- monolayer PtS2 on Ir(100): ML-r²SCAN+rVV10 with HSE06 band edges (remark: this method failed a lab check) Schottky barrier Φn 1.27 eV
- RhTe2/1L WS2 junction: ML-r²SCAN+rVV10 with HSE06 band edges (remark: this method failed a lab check) Schottky barrier Φn 1.12 eV
- Sn(100)/1L BiOI junction: ML-r²SCAN+rVV10 with HSE06 band edges (remark: this method failed a lab check) Schottky barrier Φn -0.34 eV
- monolayer GeS on TaSe2: ML-r²SCAN+rVV10 with HSE06 band edges (remark: this method failed a lab check) Schottky barrier Φn 2.13 eV